Within ML-r2SCAN with spin–orbit coupling, orthorhombic NbOFBr2 (Ibca, orthorhombic) is found to have a r²SCAN energy gap with spin-orbit interaction of 1.94 eV. Within ML-r2SCAN with spin–orbit coupling, Sr6Sc2Al4O15 (P2/c) is found to have a r²SCAN energy gap with spin-orbit interaction of 4.72 eV. orthorhombic La3YSe6 (Cmc21, orthorhombic) was studied in ML-r2SCAN with spin–orbit coupling, where its r²SCAN energy gap with spin-orbit interaction equals 1.95 eV. trigonal TlMgCl3 (thallium magnesium trichloride) (P-31m, trigonal) was studied in ML-r2SCAN with spin–orbit coupling, where its r²SCAN energy gap with spin-orbit interaction equals 4.08 eV.